formula & symmetry & method & compression modulus [GPa] \\
\hline
MoGaLaO₆ & P2₁/m, no. 11 & ML-r²SCAN+U & 123 \\
LaCu2SnN & Cmcm & ML-DFT-r2SCAN & 106 \\